Surrogate-model predictions

Formula; Space group; System; Method; Association energy (energy released on pairing) for (Ag_Si-Sr_Si)¹⁻ formed from Ag_Si¹⁻ + Sr_Si⁰ [eV]
3C-SiC; F-43m; Ag on Si's site next to Sr on Si's site; ML-HSE06 hybrid DFT; 0.89